Machine-learning estimates for real and hypothetical materials (not calculations).

* NiCd2(NbO4)2 [P-1, No. 2]: ML-r²SCAN with spin–orbit coupling r²SCAN energy gap with spin-orbit interaction 2.77 eV
* Ga2O(NbO4) [P-1]: ML-r²SCAN with spin–orbit coupling r²SCAN energy gap with spin-orbit interaction 1.69 eV
* Li10H22N4O10 [C2]: ML-r²SCAN with spin–orbit coupling r²SCAN energy gap with spin-orbit interaction 4.32 eV
* ScWO4I [C2/m, No. 12]: ML-r²SCAN with spin–orbit coupling r²SCAN energy gap with spin-orbit interaction 1.97 eV
* BaSrYTaO6 [R3, No. 146]: ML-r²SCAN with spin–orbit coupling r²SCAN energy gap with spin-orbit interaction 4.21 eV
* Al6HgB2Se4S7 [Cccm]: ML-r²SCAN with spin–orbit coupling r²SCAN energy gap with spin-orbit interaction 2.27 eV
* YCdAlS4 (yttrium cadmium aluminum sulfide) [Imma, No. 74]: ML-r²SCAN with spin–orbit coupling r²SCAN energy gap with spin-orbit interaction 1.35 eV
* LaMg2O2(PO4) [Cmcm, No. 63]: ML-r²SCAN with spin–orbit coupling r²SCAN energy gap with spin-orbit interaction 5.03 eV